These calculated values have been blurred a little, so none is exact

approximate HSE06 gives the Al-Ta pair (Al_{Hf}–Ta_{Hf}) in hafnium oxide (HfO2) (Pca21) an E_bind for Al_{Hf} (q = -1) + Ta_{Hf} (q = 0) → (Al_{Hf}–Ta_{Hf}) (q = -1) (positive if bound) of 0.14 eV.